Predictions of a model fitted to DFT for real and hypothetical materials:

ML-r²SCAN+rVV10 run on CuNbTe4 (space group P2_1/m) finished: maximum atomic magnetic moment μ_max = 0.24 Bohr magnetons
ML-DFT-r2SCAN run on Al36FeMo17 (space group P4/mmm) finished: maximum atomic magnetic moment μ_max = 2.3 Bohr magnetons